# Output of a DFT surrogate

Compound & Space group & System & Method & Remark & Result \\
\hline
W$_4$Zn$_3$ & Cm & - & ML-r2SCAN meta-GGA & - & predicted electronic band gap 0.00 eV \\
NaAcHf$_3$Zr$_6$O$_{20}$ & Pbca & - & ML-r2SCAN, quasi-harmonic to first order & - & r²SCAN orientation-averaged coefficient of linear thermal expansion at 300 K 7.7 ppm/K \\
Hg3SeTe2 & C2 & - & ML-r2SCAN+rVV10 & - & shear modulus 12.3 GPa \\
Hf$_2$Cu(001) surface & Fddd & - & ML-r2SCAN meta-GGA & - & work function Φ 4.29 eV \\
Sr$_3$MoO$_6$ & R$\bar{3}$ & substitutional chlorine on the oxygen site & an ML model of the study of a defect (r2SCAN, against HSE06's band edges) & further charges may be stable & E$_{form}$ (mid-gap Fermi level, growth conditions favoring the defect) 0.02 eV \\
SiO$_2$/HfO$_2$ (amorphous, oxide dipole layer with Ag/Eu = 50/50) & - & - & ML-r2SCAN meta-GGA & a learned potential made the glass; this method failed a lab check; the HfO2 is largely crystalline & ΔV$_T$ -0.844 V \\
stack of two CaI$_2$ monolayers & - & - & ML-r2SCAN+rVV10 & this method failed a lab check & ideal work of separation 0.163 J m⁻² \\
OsRu on amorphous Al2O3 & - & - & ML-r2SCAN meta-GGA & a learned potential made the glass & unrelaxed work of adhesion 1.67 J m⁻² \\